# Properties predicted by machine learning

With ML-r²SCAN+rVV10, we obtain for Cs2BaPbSb2 [Pmc2_1, #26] (temperature: 300) a Tr(κ_L)/3 of the isotopically pure material at room temperature (BTE, r2SCAN functional) of 0.49 W/(m·K).
Calculations on Rb3VSe4(110) surface [I-43m, #217] with ML-DFT-r2SCAN yield a surface energy per unit area of 0.21 J m⁻².
With ML-DFT-r2SCAN, we obtain for Os in contact with α-Ga2O3(0001) an interfacial energy σ of 3.20 J m⁻².
Calculations on BaMn3S4 [P-1, #2] (at T = 300 K) with ML-DFT-r2SCAN yield a lattice thermal conductivity κ_pure of isotopically pure material of 1.37 W/(m·K).
Calculations on Ho15Al3Sb3Te19 [Cm] with ML-r²SCAN+rVV10 yield a heat of formation of -1.40 eV atom⁻¹.
With ML-DFT-r2SCAN, we obtain for BaTh2(O2)3 [C2/m, #12] a predicted E_g of 3.59 eV.
With ML-DFT-r2SCAN, we obtain for YPo2Zn6 [P4/mmm, #123] a predicted E_g of 0.00 eV.
Calculations on RbMn2F6 [Fd-3m, #227] with ML-DFT-PBEsol yield a predicted E_g of 0.00 eV.
With ML-r²SCAN+U, we obtain for GdMoF6 [R-3, #148] (remark: without LO-TO splitting) a highest optical phonon frequency at Γ of 604 1/cm.
With ML-r²SCAN+rVV10 with HSE06 band edges, we obtain for Pt(111) on top of NaTaO3(010) a barrier height Φ_Bn of 1.32 eV.
Calculations on a Pm-3n Nb3Te(110)/P-3m1 NiTe2(0001) stack with ML-r²SCAN+rVV10 (remark: this method failed a lab check) yield a work of interfacial separation of 3.07 J m⁻².
With ML-DFT-r2SCAN, we obtain for the (113) surface of AlTi5N3 [C2/m] a workfunction of 3.73 eV.